Estimates for ideal, clean interfaces

According to surrogate r2SCAN+rVV10, cubic TiN(100) on top of cubic RuAl(111) has a work of interfacial separation of 2.9 J/m².
At the surrogate r2SCAN+rVV10 level, rhombohedral KNdTe2(10-11) on top of t-ZrO2(100) shows a work of interfacial separation of 0.7 J/m².
According to surrogate r2SCAN+rVV10, rhombohedral RbErO2(0001) on top of hexagonal ScAl3C3(10-12) has a work of interfacial separation of 0.6 J/m².
According to surrogate r2SCAN+rVV10, I4/mcm Nb5Si3(110) on Pm-3m HoHg(110) has a work of interfacial separation of 2.9 J/m².
According to surrogate r2SCAN+rVV10, rhombohedral SbI3(0001) on top of orthorhombic GeS(100) has a work of interfacial separation of 0.3 J/m².
At the surrogate r2SCAN+rVV10 level, Pa-3 MgTe2(100) on Fd-3m Lu2Ti2O7(100) shows a work of interfacial separation of 0.9 J/m².
According to surrogate r2SCAN+rVV10, trigonal SiTe2(01-11) on top of cubic BaSnO3(100) (remark: this method failed a lab check: work of separation) has a work of interfacial separation of 0.5 J/m².
According to surrogate r2SCAN+rVV10, V(110) on SnO2(101) (rutile structure) (remark: this method failed a lab check: a work of adhesion's change between two substrates) has a work of separation (WoS) of 5.3 J/m².
According to surrogate r2SCAN+rVV10, cubic RuAl(110) on top of tetragonal Ba3In2O6(001) (remark: this method failed a lab check: work of separation) has a work of interfacial separation of 1.4 J/m².
At the surrogate r2SCAN+rVV10 level, tetragonal CoPt(001) on top of cubic Y2Ti2O7(100) (remark: this method failed a lab check: work of separation) shows a work of interfacial separation of 1.6 J/m².
According to surrogate r2SCAN+rVV10, α-CaF2(111) on top of tetragonal K2MgH4(001) has a work of interfacial separation of 0.2 J/m².
According to surrogate r2SCAN+rVV10, tetragonal Pt3Ge(112) on top of cubic LaN(100) (remark: this method failed a lab check: work of separation) has a work of interfacial separation of 2.4 J/m².
According to surrogate r2SCAN+rVV10, β-Co(111) on top of monoclinic LuNbO4(010) (remark: this method failed a lab check: work of separation) has a work of interfacial separation of 0.9 J/m².
At the surrogate r2SCAN+rVV10 level, tetragonal LaCuOSe(102) on top of cubic Li2AgSb(110) shows a work of interfacial separation of 0.9 J/m².
At the surrogate r2SCAN+rVV10 level, Y(0001) deposited on rock salt-structured ZrC(110) (remark: this method has passed no lab check, and failed one on pairs that react) shows a work of separation (WoS) of 3.9 J/m².
At the surrogate r2SCAN+rVV10 level, tetragonal Zr3Te(101) on top of hexagonal PdTe(10-10) shows a work of interfacial separation of 2.4 J/m².
According to surrogate r2SCAN+rVV10, tetragonal Nb3Si2(110) on top of cubic FeCo(110) has a work of interfacial separation of 4.4 J/m².
According to surrogate r2SCAN+rVV10, cubic MgAu(111) on top of hexagonal Hf5Ge3(10-11) has a work of interfacial separation of 2.8 J/m².
At the surrogate r2SCAN+rVV10 level, hexagonal GaN(11-20) on top of tetragonal AgAuF4(100) shows a work of interfacial separation of 1.8 J/m².
According to surrogate r2SCAN+rVV10, tetragonal TiGa3(001) on top of fcc Cu(100) has a work of interfacial separation of 3 J/m².
According to surrogate r2SCAN+rVV10, hexagonal Ta2GaC(0001) on top of cubic ZrMo2(110) has a work of interfacial separation of 4.6 J/m².
According to surrogate r2SCAN+rVV10, orthorhombic FeAl6(001) on top of face-centered cubic Pd(111) has a work of interfacial separation of 4.6 J/m².
At the surrogate r2SCAN+rVV10 level, I4/mcm Mo2B(211) on Cmcm Pd3S(001) shows a work of interfacial separation of 3.3 J/m².
At the surrogate r2SCAN+rVV10 level, orthorhombic ZrGe2(021) on top of orthorhombic Hf3AlN(001) shows a work of interfacial separation of 2.7 J/m².
According to surrogate r2SCAN+rVV10, tetragonal CuAl2(101) on top of orthorhombic MgTi2O5(001) (remark: this method failed a lab check: work of separation) has a work of interfacial separation of 1.4 J/m².
According to surrogate r2SCAN+rVV10, cubic ZnSe(110) on top of monoclinic V2Se9(110) has a work of interfacial separation of 0.3 J/m².
According to surrogate r2SCAN+rVV10, body-centered cubic Na(100) on top of TiSi2(010) (Fddd) has a work of interfacial separation of 1.2 J/m².
According to surrogate r2SCAN+rVV10, cubic HgF2(111) on top of orthorhombic Bi2O2S(021) has a work of interfacial separation of 0.9 J/m².
According to surrogate r2SCAN+rVV10, tetragonal MnIr(110) on top of α-GaF3(10-14) (remark: this method failed a lab check: work of separation) has a work of interfacial separation of 1.5 J/m².
According to surrogate r2SCAN+rVV10, stannite-type Cu2CdGeTe4(110) on top of cubic PbS(110) has a work of interfacial separation of 0.7 J/m².
At the surrogate r2SCAN+rVV10 level, cubic LaTe(100) on top of hexagonal ZnO(0001)B (remark: this method failed a lab check: work of separation) shows a work of interfacial separation of 2.3 J/m².
According to surrogate r2SCAN+rVV10, cubic Ar(100) on top of orthorhombic GeSe(001) has a work of interfacial separation of 0.1 J/m².